Surrogate-model predictions

Within ML-estimated r²SCAN+rVV10, a film of ZnGeP2(110) [I-42d] on CsBr(110) [Pm-3m] is found to have a work of separation of 0.3 J/m². a film of HoRh(100) [Pm-3m] on RbO(011) [Immm] was studied in ML-estimated r²SCAN+rVV10 (remark: this method failed a lab check: work of separation), where its work of separation equals 1.3 J/m². the interface between In(101) and V-terminated SrVO3(001) was studied in ML-estimated r²SCAN+rVV10 (remark: this method has passed no lab check, and failed one on pairs that react), where its work of separation equals 0.8 J/m². Within ML-estimated r²SCAN+rVV10, a film of Ta(100) [Im-3m] on BAs(110) [F-43m] (remark: this method failed a lab check: work of separation) is found to have a work of separation of 3.2 J/m². Within ML-estimated r²SCAN+rVV10, F-43m CdS(100) on R-3m CuFeO2(01-12) is found to have a work of separation of 0.8 J/m². a film of Ti3AlC2(0001) [P63/mmc] on RbHoSe2(0001) [R-3m] was studied in ML-estimated r²SCAN+rVV10 (remark: this method failed a lab check: work of separation), where its work of separation equals 0.3 J/m². a film of Sb2Te3(0001) [R-3m] on PdP2O6(210) [Pmna] was studied in ML-estimated r²SCAN+rVV10, where its work of separation equals 0.6 J/m². Within ML-estimated r²SCAN+rVV10, a film of HfH2(101) [I4/mmm] on AgYTe2(100) [P-421m] (remark: this method failed a lab check: work of separation) is found to have a work of separation of 1 J/m². Im-3m Ra(110) on R-3m NaN3(11-20) was studied in ML-estimated r²SCAN+rVV10 (remark: this method failed a lab check: work of separation), where its work of separation equals 0.5 J/m². a film of PdTe(0001) [P63/mmc] on BiVO4(010) [C2/c] was studied in ML-estimated r²SCAN+rVV10 (remark: this method failed a lab check: work of separation), where its work of separation equals 0.7 J/m². Within ML-estimated r²SCAN+rVV10, a film of V3Si(110) [Pm-3n] on DyH2(111) [Fm-3m] is found to have a work of separation of 2.5 J/m². P6/mmm YCo5(0001) on F-43m LiAlSi(110) was studied in ML-estimated r²SCAN+rVV10 (remark: this method failed a lab check: work of separation), where its work of separation equals 3 J/m².